{"compound": "CoSi2/α-Ga2O3(0001) Schottky junction", "method": "ML-r2SCAN with HSE06 band edges", "remark": "this method failed a lab check", "electron barrier height [eV]": 0.60}
{"compound": "HfW2/InAlAs2(001) Schottky junction", "method": "ML-r2SCAN with HSE06 band edges", "remark": "this method failed a lab check", "electron barrier height [eV]": 0.52}
{"compound": "PdSb on diamond(001)", "method": "ML-r2SCAN with HSE06 band edges", "remark": "this method failed a lab check", "electron barrier height [eV]": 4.45}
{"compound": "LaGe/3C-SiC(110) Schottky junction", "method": "ML-r2SCAN with HSE06 band edges", "remark": "this method failed a lab check", "electron barrier height [eV]": 0.62}
{"compound": "YGa2/AlAs(110) Schottky junction", "method": "ML-r2SCAN with HSE06 band edges", "remark": "this method failed a lab check", "electron barrier height [eV]": 0.71}
{"compound": "NiP3/InAlAs2(001) Schottky junction", "method": "ML-r2SCAN with HSE06 band edges", "remark": "this method failed a lab check", "electron barrier height [eV]": 0.55}
{"compound": "YC2/H-terminated diamond(100) Schottky junction", "method": "ML-r2SCAN with HSE06 band edges", "remark": "this method failed a lab check", "electron barrier height [eV]": 3.96}
{"compound": "ScPd/O-terminated diamond(100) Schottky junction", "method": "ML-r2SCAN with HSE06 band edges", "remark": "this method failed a lab check", "electron barrier height [eV]": 3.68}
{"compound": "ZrVSi/Ge(110) Schottky junction", "method": "ML-r2SCAN with HSE06 band edges", "remark": "this method failed a lab check", "electron barrier height [eV]": 0.50}
{"compound": "AuPb2 on GaN(10-10)", "method": "ML-r2SCAN with HSE06 band edges", "remark": "this method failed a lab check", "electron barrier height [eV]": 1.19}
{"compound": "SnP3 on GaN(000-1)", "method": "ML-r2SCAN with HSE06 band edges", "remark": "this method failed a lab check", "electron barrier height [eV]": 0.24}
{"compound": "PtCoO2/Si(100) Schottky junction, with P segregation", "method": "ML-r2SCAN with HSE06 band edges", "remark": "this method failed a lab check", "electron barrier height [eV]": 0.31}
{"compound": "NbCrN/Si(100) Schottky junction, with Zn segregation", "method": "ML-r2SCAN with HSE06 band edges", "remark": "this method failed a lab check", "electron barrier height [eV]": 0.51}
{"compound": "Nb3Ga2/InP(110) Schottky junction", "method": "ML-r2SCAN with HSE06 band edges", "remark": "this method failed a lab check", "electron barrier height [eV]": 0.32}
{"compound": "TiSb/Si(100) Schottky junction, with Bi segregation", "method": "ML-r2SCAN with HSE06 band edges", "remark": "this method failed a lab check", "electron barrier height [eV]": 0.25}
{"compound": "In/diamond(111) Schottky junction", "method": "ML-r2SCAN with HSE06 band edges", "remark": "this method failed a lab check", "electron barrier height [eV]": 4.12}